At the ML-HSE06 on a learned potential's paths level, interstitial sodium (Na_i) diffusion in sodium orthoplumbate in Cmcm (ion charge: 1, path: the easiest) shows a migration barrier of 0.4 eV.

According to ML-r2SCAN+rVV10 on a learned potential's paths, Hg migration by the vacancy mechanism in Hg in R-3m (path: the easiest) has a migration barrier of 0.1 eV.

According to ML-HSE06 on a learned potential's paths, interstitial boron (B_i) diffusion in B5Ca3La3O15 in P6_3mc (ion charge: 1, path: the easiest) has a migration barrier of 0.9 eV.

At the ML-r2SCAN on a learned potential's paths level, V migration by the interstitial mechanism in NbV2O6 in Cc (charge: 2, path: the easiest) shows a migration barrier of 1.1 eV.

According to ML-r2SCAN on a learned potential's paths, interstitial tungsten (W_i) diffusion in TaTi3W in C2/m (path: the easiest) has a migration barrier of 0.6 eV.

At the ML-HSE06 on a learned potential's paths level, sulfur diffusion via vacancies in As3Ca4S6SeY3 in Cmc2_1 (ion charge: -2, path: the easiest) shows a migration barrier of 1.6 eV.

According to ML-r2SCAN+U on a learned potential's paths, praseodymium diffusion via vacancies in C2CoO12Pr2RhTb2 in P-1 (ion charge: 3, path: the easiest) has a migration barrier of 2.9 eV.

At the ML-HSE06 on a learned potential's paths level, lithium diffusion via vacancies in ordered LiTa0.25Nb0.75O3 in R3 (ion charge: 1, path: the easiest) shows a migration barrier of 1.2 eV.